Task: estimate the ML-r²SCAN result for Si19.2Al19.2O50.5N11.1 glass (remark: a learned potential made the glass).
Answer: E_form -2.6 eV per atom

Task: estimate the ML-r²SCAN result for Hf3Ti8SnO24 [P21].
Answer: estimated energy gap 3.1 eV